# Learned estimates of DFT results (not simulated directly)

Compound, Symmetry, Functional, Predicted band gap E_g [eV]
ScHf(CN2)2N, P1, ML-r2SCAN+rVV10, 2.18
Y2Ni6CuB, R-3m, ML-DFT-r2SCAN, 0.00
La3Ir2Mg, Pnma, ML-DFT-r2SCAN, 0.00
UTiNb2O10, Fddd, ML-DFT-r2SCAN, 2.42